Properties predicted by machine learning for real and hypothetical materials (not first-principles results)

a CrP$_2$/InP(110) Schottky contact was studied in ML-r2SCAN, where its γ$_{int}$ equals 1.34 J/m2.
Within ML-r2SCAN, an YPd$_3$/SiGe(001) Schottky contact is found to have a γ$_{int}$ of -0.01 J/m2.
Within ML-r2SCAN, a W$_5$Si$_3$/AlGaN$_2$(0001) Schottky contact is found to have a γ$_{int}$ of 2.00 J/m2.
LaPd3 on ZnSe(001) was studied in ML-r2SCAN, where its γ$_{int}$ equals -0.32 J/m2.
Within ML-r2SCAN, HfGe on CdZnTe2(110) is found to have a γ$_{int}$ of 0.83 J/m2.
ScIr on In2AsP(110) was studied in ML-r2SCAN, where its γ$_{int}$ equals 0.30 J/m2.
Within ML-r2SCAN, an YAg/BeTe(110) Schottky contact is found to have a γ$_{int}$ of -1.01 J/m2.
Within ML-r2SCAN, a TiB/ZnO(0001) Schottky contact is found to have a γ$_{int}$ of -2.86 J/m2.
Within ML-r2SCAN, a ScPd/Ga$_2$AsSb(110) Schottky contact is found to have a γ$_{int}$ of 0.01 J/m2.
a Ca$_5$Ge$_3$/diamond(001) Schottky contact was studied in ML-r2SCAN, where its γ$_{int}$ equals 3.94 J/m2.
a Ti$_3$Pd$_5$/ZnO(0001) Schottky contact was studied in ML-r2SCAN, where its γ$_{int}$ equals -1.52 J/m2.
Within ML-r2SCAN, a ZrN/InAlAs$_2$(001) Schottky contact is found to have a γ$_{int}$ of 1.31 J/m2.
a HfH$_2$/InAlP$_2$(110) Schottky contact was studied in ML-r2SCAN, where its γ$_{int}$ equals 0.78 J/m2.
Within ML-r2SCAN, La2Sn5 on AlAs(110) is found to have a γ$_{int}$ of 0.30 J/m2.
a Li/GaN(0001) Schottky contact was studied in ML-r2SCAN, where its γ$_{int}$ equals 0.24 J/m2.
a NbS/β-Ga$_2$O$_3$(001) Schottky contact was studied in ML-r2SCAN, where its γ$_{int}$ equals 0.23 J/m2.